* CoSi4Sn4Ir in Pmmn: ML-DFT-r2SCAN plasma frequency ω<sub>p</sub> 3.60 eV
* WTc on amorphous ZrO<sub>2</sub>: ML-DFT-r2SCAN (remark: a learned potential made the glass) unrelaxed W<sub>ad</sub> 2.94 J/m^2